About these data: all values are estimated by a machine-learned model of the named method and are neither calculated nor measured. Some random noise has been added.

Entry for an interstitial Zn atom neighboring substitutional N in diamond cubic elemental silicon (Fd-3m, cubic): ML-estimated HSE06 binding energy (positive if they attract) (between neutral defects) = about 2.4 eV.
For the interface segregation energy (lowest-energy interface site minus semiconductor bulk site) for a single phosphorus atom replacing Si at the boundary between SiGe (001) and a film of NiAs (remark: an idealized interface), the ML-estimated r2SCAN value is -1.08 eV.
Based on ML-estimated r2SCAN, the relaxed separation work (lower of the values for leaving the impurity on the film or on the substrate) for Al (001) deposited over boron at an areal density of 13.3 nm^-2 on aluminium diboride-type MgB2 (10-11) (remark: not checked against measurements) is estimated at about 2.5 J/m^2.
Within ML-estimated r2SCAN, the separation energy per unit area (after relaxation, impurity kept on the side that minimizes the energy) for NiAl (110) on anti-CdI2-type Ta2C (01-12) with phosphorus at an areal density of 4.4 nm^-2 where the two meet (remark: not checked against measurements) comes to about 1.8 J/m^2.
Result for the niobium interstitial where TiPdGe meets Si (001) (remark: an idealized interface), ML-estimated r2SCAN level, segregation energy (dopant energy at the best interface site minus that inside the semiconductor): about -1.58 eV.
The dopant segregation energy (best interface site relative to the semiconductor interior, negative if the interface is preferred) for an interstitial nickel atom at the interface of Si (110) with an overlayer of ZrSi (remark: an idealized interface), according to ML-estimated r2SCAN, is -1.7 eV.
If you need the relaxed film-substrate work of separation for the Cr (110)/Sn-terminated 211 MAX-type Zr2SnC (0001) boundary decorated with 1.2e15 atoms/cm² of carbon (remark: this method has passed no lab check, and failed one on pairs that react), ML-estimated r2SCAN+rVV10 gives 1.7 J/m^2.
We consider a complex of one vacancy and one S on adjoining lattice sites in diamond cubic silicon (Fd-3m, cubic) after capturing interstitial sulfur, for which the ML-estimated HSE06 sequential binding energy (energy with which the preformed neutral cluster holds one further neutral interstitial) is 5.2 eV.
The ML-estimated HSE06 data give the binding energy (isolated defects minus complex) for neutral defects for a pair made of vanadium in an interstitial position and a W atom occupying a Ga lattice site in monoclinic Ga2O3 as -0.1 eV.
If you need the relaxed separation work for the Au (001)/scheelite-type CaWO4 (001) interface with 2.8 titanium atoms per square nanometre (remark: not checked against measurements), ML-estimated r2SCAN gives 0.54 J/m^2.
